| crystal | symmetry | functional | surface energy γ [J/m2] |
|---|---|---|---|
| (101)-oriented monoclinic U5B2Ba6 surface | C2/m, monoclinic | ML-r2SCAN meta-GGA | 0.46 |